Learned estimates of DFT results for possibly hypothetical materials (not simulated directly):

Crystal & Symmetry & Functional & ρλ product along the best axis [×10⁻¹⁶ Ω m²] \\
\hline
ZnPdRhTi & I-4m2 & ML-DFT-r2SCAN & 5.85 \\
Cr2VSe6 & C2/m & ML-r²SCAN+rVV10 & 20.8 \\
AgLa2Ca & Immm & ML-DFT-r2SCAN & 13.6 \\
NaPd2H4 & I4/mmm & ML-DFT-r2SCAN & 14.1 \\